Properties predicted by machine learning for real and hypothetical materials:

ML-DFT (r2SCAN) gives a hexagonal Eu2 Pd3 Sc3(11-22) slab [P63/mcm, hexagonal] a work function Φ of 3.05 eV. ML-DFT (r2SCAN) gives orthorhombic Be2 O6 Pd1 Y2 [Fddd, orthorhombic] a static relative permittivity of 14.1. ML-DFT (r2SCAN) predicts that monoclinic Ni4 Pt3 W1 [C2/m, monoclinic] has an estimated energy gap of 0.00 eV. an ML model of a dielectric-dependent hybrid + SOC gives the Ba0.5Sr0.5HfO3/KTaO3 heterojunction on a (001) Ca0.5Pb0.5HfO3 substrate (remark: this method failed a lab check) a VBO (Ba0.5Sr0.5HfO3 − KTaO3) of -0.35 eV. ML-DFT (PBEsol) gives hexagonal Al3 Zn5 Zr4 [P-6m2, hexagonal] a ΔHf of -0.44 eV/atom. ML-HSE06 on a learned potential's paths gives migration of the scandium vacancy in tetragonal scandium vanadate [I41/amd, tetragonal] (ion charge: 3, path: the easiest) a migration energy barrier of 2.02 eV. ML-r2SCAN with HSE06 band edges predicts that a substitutional titanium impurity at the magnesium site in monoclinic Mg1 O8 Zn7 [Cm, monoclinic] (remark: further charges may be stable) has an E(0/-) - E_VBM of 3.46 eV. ML-r2SCAN+rVV10 predicts that C4H6AgF6N2Sb [P21/c] has an effective mass of a hole (m*h) of 4.7 m_e. ML-hybrid DFT (HSE06) predicts that Mg2UTl2SnTe6 [P4mm] has an estimated energy gap of 0.72 eV. an ML model of a dielectric-dependent hybrid + SOC predicts that the β-Al0.75Ga1.25O3/β-Al1.25Ga0.75O3 heterojunction on a (001) β-Al1.5In0.25Ga0.25O3 substrate (remark: this method failed a lab check) has a CBO (β-Al1.25Ga0.75O3 − β-Al0.75Ga1.25O3) of 0.49 eV. ML-r2SCAN with HSE06's shift predicts that melt-quenched amorphous (ZrO2)0.78(Al2O3)0.183(Y2O3)0.037 (remark: a learned potential made the glass; this method failed a lab check) has an estimated Tauc-plot optical bandgap of 5.27 eV. ML-r2SCAN with HSE06 band edges gives the oxygen self-interstitial in monoclinic magnesium arsenate [P21/c, monoclinic] (defect formation energy minimized over growth conditions) (remark: further charges may be stable) an E_form (EF at midgap) of 3.06 eV. ML-r2SCAN and HSE06 predicts that orthorhombic barium ferrate [Pnma, orthorhombic] has a static relative permittivity of 11.7. ML-PBEsol+U gives monoclinic Bi1 Nb2 O10 Ru1 [P21/c, monoclinic] a static relative permittivity of 57.4. ML-DFT (r2SCAN) predicts that rhombohedral As3 Ge1 Li3 Te7 [R3, rhombohedral] has an ε∞ (r2SCAN) of 16.4. ML-DFT (r2SCAN) predicts that monoclinic N1 O2 Ta1 Ti2 [Pm, monoclinic] has a ΔHf of -2.28 eV/atom. ML-DFT (r2SCAN) gives orthorhombic B3 F1 Mg5 O9 [Pnma, orthorhombic] an ε∞ of 2.63. ML-r2SCAN+rVV10 with HSE06 band edges gives a substitutional magnesium impurity at the indium site in tetragonal Ag1 In1 Te4 Zn2 [I-42m, tetragonal] (remark: further charges may be stable) an E(0/-) - E_VBM of 0.04 eV. ML-r2SCAN+rVV10 with HSE06 band edges predicts that Fm-3m BaF2(110) on Pmc21 AlGaN2(100) [wurtzite (11-20)] has a VBO (BaF2 − AlGaN2) of -4.33 eV. ML-r2SCAN with HSE06 band edges gives a TaC contact on diamond(110) (remark: this method failed a lab check) an Ec − EF at the interface of 4.33 eV. ML-DFT (r2SCAN) gives cubic Mn32 Ni31 [Im-3m, cubic] a ΔHf of -0.24 eV/atom. ML-DFT (r2SCAN) gives one cobalt and one niobium atom with their lattice sites swapped in cubic Co5 Nb1 [F-43m, cubic] (charge: 0) a formation energy of a close antisite pair of 0.36 eV. ML-DFT (r2SCAN) predicts that Sr4InGaRh6O16 [R3m] (at 300 K) has a lattice thermal conductivity κl in the absence of isotopic disorder of 3.4 W m-1 K-1. ML-r2SCAN+rVV10 with HSE06 band edges predicts that V(110) bonded to AlF3(01−12) has an Ec − EF at the interface of 3.09 eV. an ML model of a dielectric-dependent hybrid + SOC gives the LaGaO3/La0.5Bi0.5Al0.25In0.75O3 heterojunction on a (001) Ba0.5Sr0.5TiO3 substrate (remark: this method failed a lab check) a CBO (La0.5Bi0.5Al0.25In0.75O3 − LaGaO3) of -0.78 eV. ML-r2SCAN+rVV10 with HSE06 band edges predicts that Pnma Cr3C2(100) on R-3c GaF3(11-20) (remark: this method failed a lab check) has an Ec − EF at the interface of 1.50 eV. ML-DFT (r2SCAN) gives a tetragonal Ga3 Ru2(113) slab [P-4c2, tetragonal] an E_surf of 1.77 J/m^2. ML-DFT (r2SCAN) gives YInV2O8 [I-4m2] an electron band mass of 1.38 m_e. an ML model of a dielectric-dependent hybrid + SOC predicts that the CaZrO3/AgSbO3 heterojunction on a (001) Ca0.5Pb0.5SnO3 substrate (remark: this method failed a lab check) has a VBO (CaZrO3 − AgSbO3) of -1.08 eV. ML-r2SCAN+rVV10 predicts that monoclinic C6H15N3O10V2 [P21, monoclinic] has an electron band mass of 20.1 m_e. ML-DFT (r2SCAN) gives orthorhombic Y1 Zr5 [Amm2, orthorhombic] a shear modulus of elasticity of 42.1 GPa. ML-r2SCAN+rVV10 gives TlGaSe2 [P41212] an estimated energy gap of 1.69 eV.